{"compound": "monoclinic Y2Zr4Al2Cu2Rh", "space_group": "C2/m", "method": "ML-r2SCAN", "ε″ (interband, 0.75 eV)": 50}
{"compound": "monoclinic barium strontium radium oxide (Ba3SrRa2O6)", "space_group": "C2/m", "method": "ML-r2SCAN with spin–orbit coupling", "valence-band spin splitting [meV]": 0.0}
{"compound": "monoclinic Si5Sn2N2O17", "space_group": "C2", "method": "ML-HSE06", "predicted minimum vertical band gap in the presence of SOC [eV]": 4.3}
{"compound": "P4/mbm Hf3Ge2(100) on P63/mmc Tl(0001)", "method": "ML-r2SCAN+rVV10", "minimum interfacial distance [angstrom]": 2.9}